compound & space group & system & functional & remark & result \\
\hline
In0.125Ga0.875As0.625Sb0.375/CdSe interface (substrate: InP(110)) & - & - & ML-HSE06+SOC & this method failed a lab check & CBM of CdSe relative to In0.125Ga0.875As0.625Sb0.375 -0.29 eV \\
TiCoGe2O8 & R3m, no. 160 & - & ML-TASK & - & estimated band gap 0.55 eV \\
Fe3Sr2F12·12H2O & P-1, no. 2 & - & ML-r²SCAN+U & - & hole effective mass m_h* 38 m_0 \\
WSi2 contact to 3C-SiC(110) & - & - & ML-DFT (r2SCAN) & - & interfacial energy σ 2.84 J m-2 \\
P63/mmc Sr(10-11) on Pm-3m SrZrO3(100) & - & - & ML-r²SCAN+rVV10 with HSE06 band edges & this method failed a lab check & n-SBH 0.22 eV \\
P2Si3S3 & R-3, no. 148 & neutral V_P, P-rich regime & ML-DFT (r2SCAN) & - & formation enthalpy 2.55 eV \\
Hf2Pd2GaSb & I-42d, no. 122 & - & ML-DFT (r2SCAN) & - & G 60 GPa \\
C11H12Cl3N2O2PS & P-1 & - & ML-r²SCAN+rVV10 & - & estimated band gap 3.40 eV \\
PdClF2 & Cm & - & ML-DFT (r2SCAN) & - & estimated band gap 0.30 eV \\
Ba2La3Ti3TaO15 & P3c1, no. 158 & - & ML-DFT (r2SCAN) & - & isotopically pure average lattice thermal conductivity at 300 K (r2SCAN, BTE) 1.81 W/(m·K) \\
CaGdIr2 & P4/mmm & (112) surface & ML-DFT (r2SCAN) & - & electron work function 3.07 eV \\
Co2HWSe2O3 & Pnma, no. 62 & - & ML-r²SCAN+U & - & G 26.8 GPa \\
OsSe2 & Pnnm, no. 58 & (101) face & ML-DFT (r2SCAN) & - & ionization energy 4.85 eV \\
TiNi3 on Si(111), with segregated Zn & - & - & ML-DFT (r2SCAN) & - & interfacial energy σ 0.44 J m-2 \\
Sr0.41Ta0.36Ga0.23Ox glass & - & - & an ML model of a learned potential & - & ρ 5.65 g/cc \\
Sr5Hf4As10Pd6 & P2_1/c, no. 14 & - & ML-r²SCAN+rVV10 & - & B_0 86 GPa \\